# Output of a DFT surrogate

crystal	symmetry	case	theory	remark	result
amorphous Ta2O5–SrO (85.2 mol% Ta2O5, 14.8 mol% SrO)	-	-	ML-DFT-r2SCAN	a learned potential made the glass	estimated bandgap energy with band tails included 3.59 eV
ScAl3(100)/InP(100), coincidence cell 2	-	-	ML-r2SCAN+rVV10 with HSE06 band edges	this method failed a lab check	φBn 0.52 eV
Mo(111)–monolayer SnS2 interface	-	-	ML-r2SCAN+rVV10 with HSE06 band edges	this method failed a lab check	φBn 0.77 eV
Pr4Sb2AsPRh4	Pm	-	ML-DFT-r2SCAN	4f levels left out	estimated energy gap 0.00 eV
monolayer MoS2 on Ti(11-20)	-	-	ML-r2SCAN+rVV10	-	work per unit area to rigidly separate the interface 4.64 J/m2
Pt3Zn (103)	Pnma	-	ML-DFT-r2SCAN	-	work function Φ 5.22 eV
amorphous In67Si28Ge5 oxide	-	-	ML-r2SCAN+rVV10	a learned potential made the glass	Young's modulus 93 GPa
La8Sc12Ni5Au10	R-3m	-	ML-DFT-r2SCAN	-	heat of formation -0.61 eV/atom
Li(110) on SiC(10−10) (4H structure)	-	-	ML-r2SCAN+rVV10 with HSE06 band edges	-	φBn 1.70 eV
Ba3MgGe2O8	P-3	sulfur-on-germanium substitution (SGe)	ML-DFT-HSE06	further charges may be stable	ε(0/-1) − Ev 4.46 eV
V2ZnAs	P4/mmm	-	ML-DFT-r2SCAN	-	plasma energy 3.00 eV
film of TmNiSb(100) on tetragonal BaTiO3(100)	-	-	ML-r2SCAN+rVV10 with HSE06 band edges	4f levels left out	band offset VBM(TmNiSb) − VBM(BaTiO3) 3.40 eV